However they are worded, all statements below give machine-learned estimates of the named method's results, not calculations or measurements. Some random noise has been added.

Based on ML-r2SCAN, the relaxed film-substrate work of separation for a film of In(101) on HfSiO4(101) (zircon structure) with a sheet density of 1.0e15 B atoms per cm² at the interface (remark: not checked against measurements) is estimated at 0.9 J/m2.
Here the impurity-modified work of separation for the interface between V(110) and Ti5Si3(10-10) (Mn5Si3 structure) containing 7.9 atoms/nm² of H (remark: not checked against measurements) is given by ML-r2SCAN as about 3.9 J/m².
For Au(001) on TaN-ended Ta2N(10-11) (ε-Fe2N structure) with 11.3 atoms/nm² of S between them (remark: this method has passed no lab check, and failed one on pairs that react), we find the ML-r2SCAN+rVV10 separation energy per unit area (after relaxation, impurity kept on the side that minimizes the energy) to be 1.12 J/m2.
In this work, the relaxed work of separation (impurity left on the energetically preferred surface) for VB(111) (CrB structure) coated with In(101), with 4.6e14 Ti atoms per square centimetre at the boundary (remark: not checked against measurements) at the ML-r2SCAN level is 2.4 J/m².
This section concerns Cd(0001) on molybdenum disilicide-type MoSi2(110) with S at an areal density of 3.8 nm^-2 trapped beneath the film (remark: not checked against measurements), whose work of separation (relaxed separated slabs minus the joined interface, per unit area, with the impurity on its preferred side) in ML-r2SCAN is 0.35 J/m2.
The ML-r2SCAN result for the interface segregation energy (referenced to the dopant inside the semiconductor, negative if the best interface site attracts it) of the In-on-Si substitution located at the Si(001)/ScRh boundary (remark: an idealized interface) is -1.3 eV.
The value we adopt for the ML-HSE06 pair binding energy (neutral charge states, negative if unbound) of germanium containing an extra Mo atom between lattice sites and Re substituting for Ge as nearest neighbours is about 2.2 eV.
With ML-r2SCAN+rVV10, the relaxed interfacial work of separation for an overlayer of Ag(001) on Sr-ended orthorhombic perovskite-type SrHfO3(010) with B at a dose of 1.1e15 cm^-2 at the buried interface (remark: this method failed a lab check: a work of adhesion's change between two substrates) is 1.5 J/m2.
For Os(0001) on B-ended aluminium diboride-type ScB2(0001) with 1.2e15 atoms/cm² of F between them (remark: not checked against measurements), we find the ML-r2SCAN work of adhesion (energy per area to part the interface into relaxed surfaces, leaving the impurity where the energy is lower) to be 0.2 J/m2.
The entry for one Nb atom in an interstitial position where CuZn meets Si(111) (remark: an idealized interface) records the ML-r2SCAN interfacial dopant segregation energy as about -0.8 eV.
The ML-HSE06 defect binding energy (pair and separate parts all uncharged, positive means bound) for interstitial C paired with H substituting for Se at nearest-neighbour distance in bulk 2H-WSe2 is 3.4 eV.
In the case of Hf occupying one Ti site and a vacant Ti site side by side in SrTiO3 (I4/mcm), the pair binding energy (neutral charge states, negative if unbound) from ML-HSE06 is -0.4 eV.
According to ML-HSE06, the binding energy (energy released when two neutral defects form a neutral pair) for the Fe_Ge substitutional defect and Ni at an interstitial site side by side in Ge (Fd-3m) equals 1.3 eV.
Property: relaxed work of separation; system: the interface between Sb(0001) and C54-type TiSi2(111) containing 9.8 atoms of S per square nanometre (remark: this method has passed no lab check, and failed one on pairs that react); ML-r2SCAN+rVV10 value: about 0.5 J/m².
Note that the ML-r2SCAN+rVV10 relaxed adhesion energy (work per area to split the interface, minimized over which surface keeps the impurity) for the Al(111)/V-ended aluminium diboride-type VB2(0001) boundary decorated with an amount of N equivalent to 1/4 ML (remark: this method has passed no lab check, and failed one on pairs that react) is 3.5 J/m2.
Next is Au(111) bonded to NbC(110) (rock salt structure) with S at a coverage of 0.38 ML in between (remark: not checked against measurements), where ML-r2SCAN puts the work of separation (relaxed, with the impurity staying on whichever surface gives the lower energy) at 0.3 J/m².
The ML-r2SCAN result for the relaxed work of separation (impurity left on the energetically preferred surface) of an interface holding 1.2e15 atoms/cm² of Mg between Rh(001) and SnO2(110) (rutile structure) (remark: not checked against measurements) is 1.8 J/m2.
Evaluating the impurity-modified work of separation for a film of Ru(0001) on rock salt-type SrO(001) with a sheet density of 8.7e14 N atoms per cm² at the interface (remark: this method failed a lab check: a work of adhesion's change between two substrates) with ML-r2SCAN+rVV10 gives 0.9 J/m².
